Surrogate-model predictions

Task: estimate the ML-estimated r2SCAN+rVV10 result for Mg(0001) on TaN-ended Ta2N(10−11) (ε-Fe2N structure) (remark: this method has passed no lab check, and failed one on pairs that react).
Answer: work of separation (WoS) 1.99 J/m²

Task: estimate the ML-estimated r2SCAN+rVV10 result for the LaRh(010)/TiAlN2(001) [rock salt (100)] interface.
Answer: work of interfacial separation 2.12 J/m²

Task: estimate the ML-estimated r2SCAN+rVV10 result for the InTe(110)/Si(110) interface (remark: this method failed a lab check: work of separation).
Answer: work of interfacial separation 1.45 J/m²

Q: What does ML-estimated r2SCAN+rVV10 give for the AuZn(111)/AgScSe2(10-10) interface (remark: this method failed a lab check: work of separation)?
A: The work of interfacial separation is 1.13 J/m².

Task: estimate the ML-estimated r2SCAN+rVV10 result for the LaS(100)/BaAg5(0001) interface.
Answer: work of interfacial separation 1.14 J/m²

Q: What does ML-estimated r2SCAN+rVV10 give for the Si(111)/AgI(100) interface?
A: The work of interfacial separation is 1.34 J/m².

Q: What does ML-estimated r2SCAN+rVV10 give for Fm-3m Al(111) on Ibam SiS2(100) (remark: this method failed a lab check: work of separation)?
A: The work of interfacial separation is 0.21 J/m².

Q: What does ML-estimated r2SCAN+rVV10 give for Pm-3m TbZn(100) on Fm-3m CaO(100) (remark: this method failed a lab check: work of separation)?
A: The work of interfacial separation is 1.73 J/m².

Task: estimate the ML-estimated r2SCAN+rVV10 result for Re(0001) on N-ended TaN(0001) (tungsten carbide structure) (remark: this method has passed no lab check, and failed one on pairs that react).
Answer: work of separation (WoS) 4.56 J/m²

Q: What does ML-estimated r2SCAN+rVV10 give for the Ir(111)/TaB2(10-12) interface?
A: The work of interfacial separation is 4.62 J/m².

Task: estimate the ML-estimated r2SCAN+rVV10 result for P63/mmc Ti(10-10) on Pmn21 Cu2ZnSiS4(110) (remark: this method failed a lab check: work of separation).
Answer: work of interfacial separation 2.45 J/m²

Task: estimate the ML-estimated r2SCAN+rVV10 result for P42/mnm TaO2(110) on Pm-3m Ba3SnO(100).
Answer: work of interfacial separation 1.7 J/m²

Q: What does ML-estimated r2SCAN+rVV10 give for the Zr5Al3C(10-10)/RbF(100) interface (remark: this method failed a lab check: work of separation)?
A: The work of interfacial separation is 0.59 J/m².

Task: estimate the ML-estimated r2SCAN+rVV10 result for the Ag2F(10-10)/GeSe(100) interface (remark: this method failed a lab check: work of separation).
Answer: work of interfacial separation 0.79 J/m²

Q: What does ML-estimated r2SCAN+rVV10 give for Bi(0001) on scheelite-type CaWO4(112) (remark: this method failed a lab check: a work of adhesion's change between two substrates)?
A: The work of separation (WoS) is 0.36 J/m².

Task: estimate the ML-estimated r2SCAN+rVV10 result for the hexagonal YSi2(10-10)/hexagonal ZnS(10-10) [4H polytype] interface (remark: this method failed a lab check: work of separation).
Answer: work of interfacial separation 0.73 J/m²

Q: What does ML-estimated r2SCAN+rVV10 give for the BaTiF6(11-20)/CdCN2(01-12) interface?
A: The work of interfacial separation is 0.44 J/m².

Q: What does ML-estimated r2SCAN+rVV10 give for the Pd(111)/Cu3TaS4(110) interface (remark: this method failed a lab check: work of separation)?
A: The work of interfacial separation is 1.37 J/m².

Task: estimate the ML-estimated r2SCAN+rVV10 result for the Y4C5(110)/Ba2OTe(001) interface (remark: this method failed a lab check: work of separation).
Answer: work of interfacial separation 0.63 J/m²

Q: What does ML-estimated r2SCAN+rVV10 give for Pm-3m PrHg(100) on P-43m Cu3TaS4(100) (remark: this method failed a lab check: work of separation)?
A: The work of interfacial separation is 2.16 J/m².

Task: estimate the ML-estimated r2SCAN+rVV10 result for the TaP(101)/MoSe2(0001) interface (remark: this method failed a lab check: work of separation).
Answer: work of interfacial separation 0.47 J/m²

Task: estimate the ML-estimated r2SCAN+rVV10 result for the Nb3Sn(110)/TiAl3(112) interface.
Answer: work of interfacial separation 4.01 J/m²

Task: estimate the ML-estimated r2SCAN+rVV10 result for the Cu(111)/ScAl3(100) interface.
Answer: work of interfacial separation 3.15 J/m²

Q: What does ML-estimated r2SCAN+rVV10 give for the WSi2(110)/Cu2SnTe3(101) interface?
A: The work of interfacial separation is 1.69 J/m².